Estimates, from a fitted model

For each compound: ML-estimated band-gap energy [eV]; ML-estimated melting temperature [K]; ML-estimated incompressibility [GPa]; ML-estimated elastic modulus [GPa]
BiSeRu: 0.33 1394 110 166
Fe0.95In0.05Sb2Te: 0.34 1022 54 80
SrGeS3: 3.0 1207 38 49.7
InHg4As3.5Br2.5: 1.6 696 28 34.9
Ba0.75Sr0.25BiClO2: 3.6 1280 41 52
Ba0.95Zn0.05TiS3: 0.35 1504 60 70
Zn2Os2O7 (Fd-3m): 0.17 1550 200 203
La2Mn2S2O3: 1.7 1873 90 115
AgPtSbS2: 0.79 1051 80 64
Rb1.54Ti7.63Cu0.37O16: 2.8 1745 140 163
CsHoSe2: 3.0 1731 40 58
BiI0.57Br0.43: 0.14 637 20 20.1
Cs2AgPrCl6: 4.7 937 25 26.5
NaIn0.7Fe0.3O2: 2.6 1500 110 139
TlSr1.75Ba0.25CaNi2O7: 1.3 1620 120 143
NaAsW2O8: 3.6 1039 55 69
Gd(InSe2)3: 1.1 1241 47 52
Gd2GeZnO6: 5.3 1877 160 177
BiOSe2Y: 0.75 1435 65 75
RbTiTaO5: 3.4 1701 100 150
Cd0.7Mg0.3Se: 2.5 1408 51 42.1
Gd2CrInO6 (P21/c): 3.1 2275 180 201
Cs2Na0.75K0.25VCl6: 2.6 886 20 25.5
Mn6PS5Cl: 2.0 1369 58 73